{"compound": "Sr-Y-Fe-Cu compound Sr₅Y₅Fe₈Cu₂", "space_group": "Ccce", "method": "ML-r2SCAN", "predicted band gap E_g [eV]": 0.00}
{"compound": "Al2SnO4", "space_group": "Ama2", "method": "ML-r2SCAN", "effective mass of electrons [m₀]": 0.92}